| Formula | Symmetry | System | Method | Remark | Result |
|---|---|---|---|---|---|
| AlAsO4 | P3_121, trigonal | B atom occupying an As lattice site | ML-HSE06 | further charges may be stable | transition level above valence band (0/-1) 2.44 eV |
| GaNi2Bi2PO9 | P-1, triclinic | - | ML-r2SCAN+U+rVV10 | - | shear modulus 51 GPa |